Neural-network predictions for known or invented materials (not first-principles results):

When CaPdRu2 in Cmcm is calculated with ML-r²SCAN, the reflectance (450 nm) is 59.6 %.
When Mn12Mg2Si7 in P-6 is calculated with ML-r²SCAN, the reflectance (450 nm) is 49.4 %.
When ReV7Sc3Ca21Si24 in P4mm is calculated with ML-r²SCAN, the reflectance (450 nm) is 44.8 %.
We ran ML-r²SCAN on Zn4V2La in I4/mmm and found that its reflectance (450 nm) is 55.1 %.
When SnAg2Sr in Fm-3m is calculated with ML-r²SCAN, the reflectance (450 nm) is 59.5 %.
When Ni2BC in Cmcm is calculated with ML-r²SCAN, the reflectance (450 nm) is 48.9 %.
When LaDy2Al4SnRu2 in I-42m is calculated with ML-r²SCAN, the reflectance (450 nm) is 48.3 %.
We ran ML-r²SCAN on Sn4PtCo5 in Immm and found that its reflectance (450 nm) is 43.3 %.
We ran ML-r²SCAN on W3PbPdNiZr in Pm and found that its reflectance (450 nm) is 53.0 %.
When Rh3NiFeGa4 in C2/m is calculated with ML-r²SCAN, the reflectance (450 nm) is 47.9 %.
We ran ML-r²SCAN on BiPd4Y in P6/mmm and found that its reflectance (450 nm) is 51.5 %.
When Sn7CuTi10 in P-31m is calculated with ML-r²SCAN, the reflectance (450 nm) is 43.2 %.
When TiPtCuZn in F-43m is calculated with ML-r²SCAN, the reflectance (450 nm) is 42.1 %.
When Y2Ni3Ir in P63/mmc is calculated with ML-r²SCAN, the reflectance (450 nm) is 56.3 %.
We ran ML-r²SCAN on Sn2Ir3Zn in P-3m1 and found that its reflectance (450 nm) is 42.7 %.
We ran ML-r²SCAN on RuPt2Fe4 in R-3m and found that its reflectance (450 nm) is 57.8 %.
When Cu4In3Ca2 in C2/m is calculated with ML-r²SCAN, the reflectance (450 nm) is 58.5 %.
When Np6Si2SbSe3 in C2/m is calculated with ML-r2SCAN+rVV10, the reflectance (450 nm) is 32.9 %.
When IrRuCaGe2 in P3m1 is calculated with ML-r²SCAN, the reflectance (450 nm) is 43.1 %.
We ran ML-r²SCAN on Au4Mg2Ba3Ge2 in P-3m1 and found that its reflectance (450 nm) is 46.4 %.
We ran ML-r²SCAN on Ga7Fe10Nb3 in Immm and found that its reflectance (450 nm) is 50.9 %.
When PrTh5ZnSb3Ru in P422 is calculated with ML-r2SCAN+rVV10, the reflectance (450 nm) is 45.8 %.
We ran ML-r²SCAN on Mg3AuPd5 in P6_3/mcm and found that its reflectance (450 nm) is 52.5 %.
We ran ML-r²SCAN on Pd8Ni2SeO in C2 and found that its reflectance (450 nm) is 52.9 %.
We ran ML-r²SCAN on Ag10In3K2Te9Se4 in P1 and found that its reflectance (450 nm) is 29.4 %.
We ran ML-r2SCAN+rVV10 on Ba2CuSb2 in C2/m and found that its reflectance (450 nm) is 39.2 %.
We ran ML-r²SCAN on Ni7Mo in Fm-3m and found that its reflectance (450 nm) is 67.4 %.
When Ir7Cu3Ti2Sc2 in Pm is calculated with ML-r²SCAN, the reflectance (450 nm) is 54.8 %.
When MnMgCaSi2 in I-4m2 is calculated with ML-r²SCAN, the reflectance (450 nm) is 46.1 %.
When ZnCaBa in I4mm is calculated with ML-r²SCAN, the reflectance (450 nm) is 50.9 %.
We ran ML-r²SCAN on Ga2IrAg in Pnma and found that its reflectance (450 nm) is 48.0 %.
When V8InSb4S18 in P1 is calculated with ML-r²SCAN, the reflectance (450 nm) is 35.2 %.